ML estimates for known or invented materials (not simulated directly):

Within ML-r²SCAN with HSE06 band edges, a N-on-Bi substitution in BiAlNi2Ti2 [I-42d] (remark: further charges may be stable) is found to have a (0/-1) thermodynamic transition level above the valence band edge of 0.36 eV.

Within ML-r²SCAN+rVV10, a film of MnGa(001) [P4/mmm] on TeO3(10-11) [R-3c] (remark: this method failed a lab check) is found to have a work of separation of 4.82 J/m^2.

Within ML-DFT (r2SCAN), a single nickel impurity atom in antimony (Sb) [Fm-3m] is found to have a heat of solution with respect to the pure elemental solute of 0.35 eV.

amorphous Sb13Te52Se35 was studied in ML-r²SCAN+rVV10 (remark: a learned potential made the glass), where its ρ equals 5.43 g/cm³.

amorphous Sb56In12Te32 was studied in ML-r²SCAN+rVV10 (remark: a learned potential made the glass), where its ΔEf equals -0.01 eV atom⁻¹.

Sc2YK3S6 [C2/m] was studied in ML-r²SCAN+rVV10, where its average linear thermal expansion coefficient at 300 K equals 14.5 ppm/K.

A (20-21) slab of In3FeLa3Ge2 [P-62m] was studied in ML-DFT (r2SCAN), where its WF equals 3.38 eV.

Within ML-HSE06 on a learned potential's paths, Li migration by the interstitial mechanism in LiAs3O8 [C2/c] (charge: 1, path: the easiest) is found to have a migration barrier Em of 0.65 eV.

C40H26K2O8 [C2/c] was studied in ML-r²SCAN+rVV10, where its bulk modulus B equals 14.1 GPa.

Within ML-DFT (r2SCAN), HfSc2Si2Ni3PPt6 [P-3m1] is found to have an intrinsic resistivity at 300 K of 38.3 μΩ-cm.

Within ML-hybrid DFT (HSE06), amorphous Sb67Sc33 oxide (remark: a learned potential made the glass) is found to have a predicted electronic band gap taking tail states into account of 3.89 eV.

Ca19Pt6Pd7 [P4/mmm] was studied in ML-DFT (r2SCAN), where its bulk modulus B equals 51.3 GPa.

Within ML-DFT (r2SCAN), LiGaCr4S8 [F-43m] (at 300 K) is found to have an isotopically pure κph of 18.0 W/mK.

Mo2ScYO8 [F222] was studied in ML-r²SCAN+U, where its hole effective mass equals 3.9 m0.

Nb3SnS6 [P6_322] was studied in ML-hybrid DFT (HSE06), where its predicted band gap equals 0.00 eV.

Within ML-DFT (r2SCAN), Mn2PuK6H14 [R3m] is found to have a formation enthalpy of -0.28 eV atom⁻¹.

a-P0.7Mg0.3O2.05/Si was studied in ML-r²SCAN with hybrid band edges (remark: a learned potential made the glass; this method failed a lab check), where its electron barrier from the semiconductor into the insulator equals 3.64 eV.

Within ML-r²SCAN+rVV10, amorphous (Ta2O5)0.664(ZrO2)0.276(Bi2O3)0.06 (remark: a learned potential made the glass) is found to have an elastic modulus (E) of 94 GPa.

amorphous (ZrO2)0.63(SiO2)0.283(B2O3)0.087 was studied in ML-r²SCAN+rVV10 (remark: a learned potential made the glass), where its ΔEf equals -3.28 eV atom⁻¹.

BiGaIn5Y4 [P-1] was studied in ML-DFT (r2SCAN), where its formation enthalpy equals -0.60 eV atom⁻¹.

Within an ML model of the study of adsorption in HSE06+D4 (starting from r²SCAN's structures), a (01-15) slab of Sc16LaCa3Si4Ge12 [R-3m] is found to have a Cl adsorption energy (HSE06+D4) of -3.03 eV.

Cu12Ca2P7 [P-6] was studied in ML-r²SCAN+rVV10, where its predicted band gap equals 0.00 eV.

Ag2VO6As [P-1] was studied in ML-DFT (r2SCAN) (remark: without LO-TO splitting), where its highest Γ-point phonon frequency equals 932 cm^-1.

SnNa2SiS4 [I-42m] was studied in ML-r²SCANh, where its formation enthalpy equals -0.99 eV atom⁻¹.